{"compound": "Mn3Mg/a-HfSiO4 stack", "method": "ML-r2SCAN meta-GGA", "remark": "a learned potential made the glass", "work of separation with slabs frozen at the interface geometry [J m-2]": 1.38}
{"compound": "amorphous Co75Nb16Al9 alloy", "method": "ML-r2SCAN meta-GGA", "remark": "a learned potential made the glass", "ρ [g/cm^3]": 8.36}
{"compound": "Sn4SeSO12", "space_group": "Amm2", "method": "ML-r2SCAN+rVV10, averaged at 300 K", "average effective mass of holes [m_0]": 2.52}
{"compound": "BaSi6/diamond(110) interface", "method": "ML-r2SCAN with HSE06 band edges", "remark": "this method failed a lab check", "electron barrier height [eV]": 4.22}